ML-r2SCAN+rVV10 predicts that rhombohedral ordered Cs$_{1.5}$K$_{0.5}$Te (R$\bar{3}$c, #167) has a hole density of states mass of 5.8 m_e.

ML-r2SCAN+rVV10 predicts that orthorhombic CsCdCl$_{3}$ (cesium cadmium chloride) (Pnma, #62) has a hole density of states mass of 7.9 m_e.

ML-r2SCAN predicts that hexagonal SmAsO$_{4}$ (samarium arsenate) (P6$_{4}$22, #181) has a hole density of states mass of 6.3 m_e.

ML-r2SCAN gives PbYO(AsO4) (C2/c) a hole density of states mass of 4.0 m_e.

ML-r2SCAN+U predicts that monoclinic CuMg$_{14}$CoS$_{16}$ (copper magnesium cobalt sulfide) (Cc, #9) has a hole density of states mass of 6.4 m_e.

ML-r2SCAN gives orthorhombic C$_{3}$H$_{6}$KO$_{7}$P (P2$_{1}$2$_{1}$2$_{1}$, #19) a hole density of states mass of 15.4 m_e.

ML-r2SCAN+rVV10 predicts that Cd2Zn5Cl12 (Cm) has a hole density of states mass of 5.1 m_e.

ML-r2SCAN gives orthorhombic Sc$_{4}$TiAl$_{2}$CuO$_{12}$ (Cmc2$_{1}$, #36) a hole density of states mass of 8.5 m_e.

ML-r2SCAN+U predicts that NaCaCrO4 (P21/m) has a hole density of states mass of 7.7 m_e.

ML-r2SCAN gives orthorhombic Ba$_{3}$Mg$_{4}$O$_{7}$ (barium magnesium oxide) (Immm, #71) a hole density of states mass of 3.10 m_e.

ML-r2SCAN+U predicts that monoclinic Mg$_{2}$V$_{3}$O$_{8}$ (magnesium vanadium oxide) (C2, #5) has a hole density of states mass of 7.7 m_e.

ML-r2SCAN predicts that monoclinic InV$_{3}$O$_{9}$ (indium vanadium oxide) (C2/c, #15) has a hole density of states mass of 9.9 m_e.